# Values estimated by a neural network for known or invented materials (not simulated directly)

When AgGaI4O12 (space group P-1) is calculated with ML-r²SCAN+rVV10, the S-wave velocity V_S is 2.05 km s⁻¹.